{"compound": "Co2NiF8", "space_group": "P21/c", "method": "ML-DFT-r2SCAN", "characteristic Debye temperature Θ [K]": 439}
{"compound": "CeMg6V12W9", "space_group": "P21212", "method": "ML-DFT-r2SCAN", "characteristic Debye temperature Θ [K]": 319}
{"compound": "Ba3Ag3GaTe6", "space_group": "Cmc21", "method": "ML-r²SCAN+rVV10", "characteristic Debye temperature Θ [K]": 169}
{"compound": "C8H12N2NiSi4S", "space_group": "Pmc21", "method": "ML-r²SCAN+rVV10", "characteristic Debye temperature Θ [K]": 383}
{"compound": "NaV4O10", "space_group": "Cmcm", "method": "ML-r²SCAN+U", "characteristic Debye temperature Θ [K]": 435}
{"compound": "Gd2TeSn6", "space_group": "C2/m", "method": "ML-DFT-r2SCAN", "characteristic Debye temperature Θ [K]": 217}
{"compound": "Er3Au4", "space_group": "R-3", "method": "ML-DFT-r2SCAN", "characteristic Debye temperature Θ [K]": 161}
{"compound": "Mg8Tl2V2MoO16", "space_group": "Amm2", "method": "ML-DFT-r2SCAN", "characteristic Debye temperature Θ [K]": 486}
{"compound": "MnFeMo2S8", "space_group": "P-6m2", "method": "ML-r²SCAN+rVV10", "characteristic Debye temperature Θ [K]": 344}
{"compound": "Hf3Zr2Ni2", "space_group": "Cmmm", "method": "ML-DFT-r2SCAN", "characteristic Debye temperature Θ [K]": 256}
{"compound": "TiRh6Cu", "space_group": "P4/mmm", "method": "ML-DFT-r2SCAN", "characteristic Debye temperature Θ [K]": 441}
{"compound": "ZrUS2", "space_group": "P-3m1", "method": "ML-DFT-r2SCAN", "characteristic Debye temperature Θ [K]": 324}
{"compound": "ZrSrBi", "space_group": "Pnma", "method": "ML-r²SCAN+rVV10", "characteristic Debye temperature Θ [K]": 217}
{"compound": "SrCuNi5Pd2Pt6", "space_group": "Cmmm", "method": "ML-DFT-r2SCAN", "characteristic Debye temperature Θ [K]": 312}
{"compound": "Sc2WC3", "space_group": "Pbam", "method": "ML-DFT-r2SCAN", "characteristic Debye temperature Θ [K]": 596}
{"compound": "Sr6Bi2NS", "space_group": "Fm-3m", "method": "ML-r²SCAN+rVV10", "characteristic Debye temperature Θ [K]": 243}
{"compound": "BaV2H12O3F18", "space_group": "P-1", "method": "ML-r²SCAN+rVV10", "characteristic Debye temperature Θ [K]": 278}
{"compound": "Ba12Au6N", "space_group": "R-3", "method": "ML-DFT-r2SCAN", "characteristic Debye temperature Θ [K]": 103}
{"compound": "HfNiH", "space_group": "Cmcm", "method": "ML-DFT-r2SCAN", "characteristic Debye temperature Θ [K]": 311}
{"compound": "BaCa3Zn10Pd3", "space_group": "I4mm", "method": "ML-DFT-r2SCAN", "characteristic Debye temperature Θ [K]": 219}
{"compound": "Na3As", "space_group": "P63/mmc", "method": "ML-r²SCAN+rVV10", "characteristic Debye temperature Θ [K]": 295}
{"compound": "Cs6Pb2S2O11", "space_group": "P-1", "method": "ML-DFT-r2SCAN", "characteristic Debye temperature Θ [K]": 157}
{"compound": "La8Bi3Te4Se", "space_group": "R-3m", "method": "ML-r²SCAN+rVV10", "characteristic Debye temperature Θ [K]": 213}
{"compound": "Mg3Pt2Au", "space_group": "P4/mmm", "method": "ML-DFT-r2SCAN", "characteristic Debye temperature Θ [K]": 275}
{"compound": "BiNi(PO4)2", "space_group": "C2/m", "method": "ML-r²SCAN+U", "characteristic Debye temperature Θ [K]": 441}
{"compound": "V4Pd2Pt3Se14", "space_group": "R-3m", "method": "ML-r²SCAN+rVV10", "characteristic Debye temperature Θ [K]": 196}
{"compound": "Mg2CoV3(PO4)6", "space_group": "P1", "method": "ML-r²SCAN+U", "characteristic Debye temperature Θ [K]": 606}
{"compound": "La4Bi2S9", "space_group": "Pnma", "method": "ML-r²SCAN+rVV10", "characteristic Debye temperature Θ [K]": 276}
{"compound": "Sc2Co3Sn4Ru3", "space_group": "P-3m1", "method": "ML-DFT-r2SCAN", "characteristic Debye temperature Θ [K]": 377}
{"compound": "C4H8Cl2UO3", "space_group": "C2/c", "method": "ML-r²SCAN+rVV10", "characteristic Debye temperature Θ [K]": 235}
{"compound": "La5UTe4", "space_group": "I4/m", "method": "ML-r²SCAN+rVV10", "characteristic Debye temperature Θ [K]": 204}
{"compound": "Sr2PdCuZn4", "space_group": "Amm2", "method": "ML-DFT-r2SCAN", "characteristic Debye temperature Θ [K]": 229}